# Surrogate-model predictions for materials that may not exist

ML-r2SCAN+rVV10 run on W15Sn2Mn3 (space group P4/mmm) finished: estimated band gap Eg = 0.00 eV
ML-r2SCAN+rVV10 run on tetragonal AlInP2(001) [zincblende (100)] with a hexagonal NbN(10-11) overlayer, fit 2 (remark: this method failed a lab check) finished: ideal work of separation = 2.62 J/m^2
ML-r2SCAN run on Sc4MnS2 (space group No. 63) (remark: without LO-TO splitting) finished: top zone-centre optical mode = 361 1/cm
ML-r2SCAN+rVV10 run on rhombohedral CaGa2As2(11-20) with an orthorhombic YAlO3(100) overlayer (remark: this method failed a lab check) finished: ideal work of separation = 1.08 J/m^2
ML-r2SCAN run on Co2MnSi (space group No. 8) finished: average linear thermal expansion coefficient at room temperature = 10.2 ppm/°C
ML-r2SCAN+rVV10 run on CsRb3In2I6 (space group No. 12) finished: formation energy from the elements = -1.29 eV per atom
ML-r2SCAN run on Al3Si2Ge4Au3 (space group No. 12), neutral vacancy on the Si sublattice, in the silicon-rich limit finished: defect formation enthalpy ΔHf = 1.36 eV
ML-r2SCAN run on Al2MoSi2 (310) (space group No. 127) finished: workfunction = 4.37 eV
ML-r2SCAN run on ZrOs/AlGaN2(0001) contact finished: interface energy per unit area = 1.55 J/m^2
ML-r2SCAN run on MgIn2SiN4 (101) (space group No. 121) finished: E_vac − E_VBM = 4.78 eV
ML-r2SCAN run on AlY on amorphous Al2O3 (remark: a learned potential made the glass) finished: work of adhesion Wad for rigid separation = 2.65 J/m^2
ML-r2SCAN+rVV10 run on PdGaSn (space group No. 186) finished: bulk elastic modulus = 102 GPa
ML-r2SCAN run on Y6ScGa6Ru6Rh2 (space group No. 25) finished: free-carrier plasma frequency = 2.79 eV
ML-r2SCAN run on In (indium) (space group No. 139), dilute-limit W incorporation finished: solution energy E_sol (elemental solute reference) = 3.10 eV
ML-r2SCAN run on amorphous Si62Y24Ti14 oxynitride with 10% N (remark: a learned potential made the glass) finished: estimated bandgap with tail states = 2.76 eV
ML-r2SCAN+rVV10 run on Sb2S3 (space group R-3m) finished: rigidity modulus = 22.3 GPa